Rough figures, taken from calculations and perturbed at random.

With the approximate HSE functional, the complex binding energy for Fermi level at the conduction band minimum (positive means attraction) for the (S_O + W_Hf) complex in m-HfO2 (remark: some electrons of S_O–W_Hf(-4) may be the host's own; some electrons of W_Hf(-3) may be the host's own; a level of S_O–W_Hf may be missing) works out to about 1.01 eV.
In the case of the (Ga_Ge + V_Ge) complex in diamond-cubic Ge, the complex binding energy for Ga_Ge[−1] + V_Ge[0] -> (Ga_Ge–V_Ge)[−1] (positive means attraction) from approximate HSE is 0.5 eV.
In approximate PBE0, the complex binding energy for Ca_Ga[0] + Ti_Ga[+1] -> (Ca_Ga–Ti_Ga)[+1] (positive means attraction) associated with the (Ca_Ga + Ti_Ga) complex in β-Ga2O3 is 0.7 eV.
We consider C on N's site next to Cd on Ga's site in wurtzite GaN (P63mc) (remark: C_N–Cd_Ga(+4) may not be converged; the host may rearrange around C_N(+3)), for which the approximate HSE complex binding energy for C_N[+3] + Cd_Ga[+1] -> (C_N–Cd_Ga)[+4] (positive means attraction) is about 4.57 eV.
The approximate r²SCAN functional places the complex binding energy for Mg_Al[−1] + V_O[+2] -> (Mg_Al–V_O)[+1] (positive means attraction) for the (Mg_Al + V_O) complex in theta-Al2O3 at 1.02 eV.
With the approximate HSE functional, the complex binding energy for P_C[0] + C_i[−1] -> (P_C–C_i)[−1] (positive means attraction) for the (P_C + C_i) complex in diamond (C) (remark: the host may rearrange around P_C–C_i(-1)) works out to about 5.68 eV.
The value we adopt for the approximate PBE0 complex binding energy for Hf_Al[−2] + Hf_Al[−1] -> (Hf_Al–Hf_Al)[−3] (positive means attraction) of the (Hf_Al + Hf_Al) complex in alpha-Al2O3 (remark: some electrons of Hf_Al–Hf_Al(-3) may be the host's own; some electrons of Hf_Al(-2) may be the host's own) is 2.28 eV.
The value we adopt for the approximate HSE complex binding energy for Fermi level in the middle of the gap (positive means attraction) of the (Ca_Al + Li_Al) complex in wurtzite AlN is -0.69 eV.
Approximate r²SCAN complex binding energy for N_O[+3] + V_Al[−2] -> (N_O–V_Al)[+1] (positive means attraction) for the (N_O + V_Al) complex in rhombohedral AlLaO3: about 5.2 eV.
Turning to the (Al_Si + F_O) complex in low quartz (O2Si), the approximate r²SCAN complex binding energy for Al_Si[0] + F_O[+1] -> (Al_Si–F_O)[+1] (positive means attraction) amounts to 0.88 eV.
The value we adopt for the approximate HSE complex binding energy for Fermi level at the valence band maximum (positive means attraction) of the (N_P + Si_Ga) complex in zinc-blende GaP is 0.47 eV.
Method: approximate PBE0; property: complex binding energy for C_O[+1] + V_O[0] -> (C_O–V_O)[+1] (positive means attraction); structure: the (C_O + V_O) complex in quartz (O2Si) (P3_221, No. 154) (remark: C_O–v_O(+1) has rearranged away from the named sites); value: 3.38 eV.
We consider Al on Si's site next to P on Si's site in Si2N2O (Cmc21), for which the approximate HSE complex binding energy for Fermi level at the valence band maximum (positive means attraction) is 0.25 eV.
Method: approximate HSE; property: complex binding energy for Al_Ge[−1] + F_i[+1] -> (Al_Ge–F_i)[0] (positive means attraction); structure: Al on Ge's site next to interstitial F in diamond-cubic Ge (Fd-3m); value: about 1.04 eV.
According to approximate r²SCAN, the complex binding energy for Si_As[−1] + V_As[+3] -> (Si_As–V_As)[+2] (positive means attraction) for the (Si_As + V_As) complex in cubic AsGa (remark: v_As can rearrange into a lower defect) equals 0.62 eV.
We report the approximate HSE complex binding energy for B_Ga[0] + V_N[+3] -> (B_Ga–V_N)[+3] (positive means attraction) for the (B_Ga + V_N) complex in wurtzite GaN (P6_3mc, No. 186) as 1.6 eV.
Question: For the (H_i + N_i) complex in w-AlN, what is the complex binding energy for H_i[+1] + N_i[0] -> (H_i–N_i)[+1] (positive means attraction) in approximate r²SCAN? Answer: 1.55 eV.
Based on approximate PBE0, the complex binding energy for F_O[0] + Ge_Y[−1] -> (F_O–Ge_Y)[−1] (positive means attraction) for the (F_O + Ge_Y) complex in cubic O3Y2 is estimated at about 1.5 eV.
